{"compound": "SrRhTaO5", "space_group": "Pbam", "method": "ML-r2SCAN+U, with HSE06's ε∞", "static ε_r": 16.0}